Machine-learning estimates, not calculations

compound; theory; work of interfacial separation [J/m²]
Ti2AlC (0001) [P63/mmc] grown on LaRu2 (110) [Fd-3m]; ML-predicted r2SCAN+rVV10; 4.2
P63/mcm Hf5Ge3(0001) on Pnma Pt3Ge2(100); ML-predicted r2SCAN+rVV10; 4.4